Estimates from a network trained on simulations for materials that may not exist (not calculations)

| Formula | Theory | Remark | Electron barrier from the first layer into the second layer [eV] |
|---|---|---|---|
| interface of Al0.25Ga0.75As0.6875P0.3125 with GaAsP (P content 12.5%) (substrate: GaP0.875Sb0.125(110)) | ML-HSE06 with spin–orbit coupling | this method failed a lab check | -0.03 |
| interface of MgZnO (Mg content 37.5%) with AlGaN (Al content 56.25%) (substrate: Al0.5Ga0.5N(0001)) | ML-HSE06 with spin–orbit coupling | this method failed a lab check | 0.55 |
| interface of InGaAs (In content 31.25%) with AlGaAs (Al content 62.5%) (substrate: GaP(001)) | ML-HSE06 with spin–orbit coupling | this method failed a lab check | 0.14 |
| interface of In0.1875Al0.8125As0.6875P0.3125 with ZnSTe (Te content 31.25%) (substrate: GaAs(001)) | ML-HSE06 with spin–orbit coupling | this method failed a lab check | -0.03 |
| interface of CdSTe (Te content 18.75%) with In0.875Ga0.125As0.625P0.375 (substrate: InP(001)) | ML-HSE06 with spin–orbit coupling | this method failed a lab check | -0.09 |
| interface of InGaAs (In content 12.5%) with Al0.625Ga0.375As0.75P0.25 (substrate: GaP(001)) | ML-HSE06 with spin–orbit coupling | this method failed a lab check | -0.10 |
| InP/Al0.0625Ga0.9375As on GaAs(001) | ML-HSE06 with spin–orbit coupling | this method failed a lab check | 0.18 |
| interface of GaSb with InGaAs (In content 56.25%) (substrate: InAs(001)) | ML-HSE06 with spin–orbit coupling | this method failed a lab check | -0.84 |
| interface of CdSe with Zn0.3125Mg0.6875Se0.0625Te0.9375 (substrate: GaSb(001)) | ML-HSE06 with spin–orbit coupling | this method failed a lab check | 1.52 |
| interface of In0.5Ga0.5As0.3125P0.6875 with GaAs (substrate: In0.75Al0.25P(001)) | ML-HSE06 with spin–orbit coupling | this method failed a lab check | -0.09 |
| interface of InGaN (In content 31.25%) with InGaN (In content 12.5%) (substrate: GaN(10−10)) | ML-HSE06 with spin–orbit coupling | this method failed a lab check | 0.43 |
| In0.25Al0.75P/GaAs0.625Sb0.375 on InP(001) | ML-HSE06 with spin–orbit coupling | this method failed a lab check | -0.05 |
| In0.9375Ga0.0625As0.125P0.875/Al0.625Ga0.375As0.25Sb0.75 on InP(001) | ML-HSE06 with spin–orbit coupling | this method failed a lab check | 0.74 |
| interface of In0.5625Al0.4375As0.4375Sb0.5625 with In0.75Al0.25As0.875Sb0.125 (substrate: GaSb(001)) | ML-HSE06 with spin–orbit coupling | this method failed a lab check | -0.54 |
| InAs/In0.8125Al0.1875As on GaAs(001) | ML-HSE06 with spin–orbit coupling | this method failed a lab check | 0.30 |
| interface of In0.4375Ga0.5625As0.375Sb0.625 with In0.375Al0.625As0.375Sb0.625 (substrate: GaSb(001)) | ML-HSE06 with spin–orbit coupling | this method failed a lab check | 0.64 |
| interface of GaP with GaAs (substrate: GaAs(001)) | ML-HSE06 with spin–orbit coupling | this method failed a lab check | -0.01 |
| interface of ZnCdSe (Zn content 31.25%) with In0.75Al0.25As0.9375P0.0625 (substrate: In0.3125Ga0.6875P(001)) | ML-HSE06 with spin–orbit coupling | this method failed a lab check | 0.22 |
| GaP0.1875Sb0.8125/In0.25Ga0.75P on GaAs(110) | ML-HSE06 with spin–orbit coupling | this method failed a lab check | 0.28 |
| interface of In0.1875Al0.4375Ga0.375N with InGaN (In content 6.25%) (substrate: GaN(0001)) | ML-HSE06 with spin–orbit coupling | this method failed a lab check | -0.13 |
| Zn0.25Cd0.5Mg0.25Te/Hg0.625Zn0.375Te on CdTe(001) | ML-HSE06 with spin–orbit coupling | this method failed a lab check | -0.91 |
| CdS/In0.8125Al0.1875As0.6875P0.3125 on Ge(110) | ML-HSE06 with spin–orbit coupling | this method failed a lab check | 0.33 |
| In0.5Al0.4375Ga0.0625As/GaAs0.6875P0.3125 on GaP(001) | ML-HSE06 with spin–orbit coupling | this method failed a lab check | 0.43 |
| interface of AlAsSb (Sb content 37.5%) with Al0.625Ga0.375As0.375P0.625 (substrate: Al0.5Ga0.5As(110)) | ML-HSE06 with spin–orbit coupling | this method failed a lab check | 0.27 |